Approximate values: calculated results with some random noise added.

In approximate r²SCAN, the lowest energy found relative to the nearest pair (charge -2, 5.08 Å apart) associated with N on S's site next to Nb on Mo's site in 2H-MoS2 (P63/mmc) is about -0.14 eV.
In the approximate r²SCAN description of Mg hopping between interstitial positions in OZn (P63mc, wurtzite, doubly positive), the migration barrier (within the (0 0 1) plane) is 0.98 eV.
The short answer is that the approximate r²SCAN segregation energy (from the interior of In0.5Ga0.5P) for H_i at the In0.5Al0.5P/In0.5Ga0.5P(001) heterointerface (1.55×10¹⁴ per cm²) is 0.03 eV.
The approximate r2SCAN with HSE06 band edges number for the electron barrier of TiPdGe on GaN(10-10) (remark: this method failed its lab check) is 0.60 eV.
The value we adopt for the approximate r2SCAN+rVV10 unrelaxed work of separation of monolayer MoSi2N4 on Ta(100) (remark: the sheet didn't stay whole) is about 0.76 J/m².
The approximate r²SCAN value of the unrelaxed work of separation for Nb3Pt on amorphous Al2O3 (remark: a learned potential made the glass) is 2.95 J/m².
